# Machine-learning estimates for known or invented materials (not first-principles results)

crystal, space group, case, method, remark, result
SrCa2GeS4, #8, -, ML-r²SCAN+rVV10, -, vibrational free energy (50 K) 33.0 meV/atom
La4PBiTe2, #10, -, ML-r²SCAN+rVV10, -, highest plasma frequency 3.24 eV
TlAgCa2Br6, #146, -, ML-HSE06, -, estimated least direct gap with spin-orbit coupling 4.28 eV
K3InS3, #12, -, ML-r²SCAN+rVV10, -, vibrational free energy (1000 K) -440 meV/atom
Rb2Ag12Te7, #147, -, ML-r²SCAN + spin-orbit coupling, -, conduction spin splitting 0.0 meV
YCuOSe, P4/nmm, "Mg on Cu's site, in the growth that favours it most", ML-r²SCAN with HSE06 band edges, further charges may be stable, formation energy with Fermi level at valence band top (charge +1) 0.83 eV
SrRa2Sb2, I4/mmm, -, ML-r²SCAN+rVV10, -, estimated gap slope with log volume 1.95 eV
Fe2Ge2I3O2F, #6, T = 300 K, ML-r²SCAN+rVV10, -, heat capacity weighted anharmonic linewidth percent of frequency 3.96
BaSrNb4O12, P4/mmm, -, ML-r²SCAN shifted to the HSE06 gap, -, efficiency of an ideal solar cell 0.5 μm thick by direct absorption 2.3 %
Na3GaO2(O2), #2, (010) slab, ML-r²SCAN, -, filled surface states above valence top 0.461 eV
Ni2ZnTeO6, #8, -, ML-r²SCAN, -, electron polaron binding 81 meV
TiSn3S8, #71, T = 300 K, ML-r²SCAN, -, tunnelling percent of conductivity 5.9
PtNb2Ni6, #71, -, ML-r²SCAN, -, density 10.9 g/cm³
Zr5TiRh6, #12, -, ML-r²SCAN, -, permittivity at 633 nm (ε1) 3.1
Pt5Ag, #8, -, ML-r²SCAN, -, absorption of a small sphere in water (400 to 700 nm) 13.8 μm²/μm³
hexagonal ZnO(10-10) deposited on tetragonal SrHCl(001), -, -, ML-r²SCAN+rVV10, -, shortest distance across 2.41 Å
SrCaMg3Al, #189, -, ML-r²SCAN, -, hydrostatic bulk modulus 30 GPa
Ba5Cu5Sb, #187, -, ML-r²SCAN, -, Debye temperature 169 K
Zr3Ti, Imm2, -, ML-r²SCAN, -, reflectance (650 nm) 62.4 %
Mg32TeSe25S6, #160, -, ML-r²SCAN + spin-orbit coupling, -, conduction spin splitting 0.0 meV
Na2ZnZrO4, #82, -, ML-r²SCAN, -, r2SCAN gap without the coupling 3.65 eV
CaZn2Al3, P6/mmm, -, ML-r²SCAN, -, permittivity at 633 nm (ε1) -11.2
Ba3Sr4TiIn4O15, #113, -, ML-r²SCAN shifted to the HSE06 gap, -, onset of direct absorption at 10 per μm 4.77 eV
CaBe2Al2N4, P4/m, -, ML-HSE06, -, estimated least direct gap 4.26 eV